Calculated results with some random noise added

Task: estimate the approximate HSE06 result for the 1NN complex of the F_O substitutional defect with Mg on the Hf sublattice in HfO2 (Pca21).
Answer: association energy for F_O(+1) + Mg_Hf(-2) → F_O–Mg_Hf(-1) 1.13 eV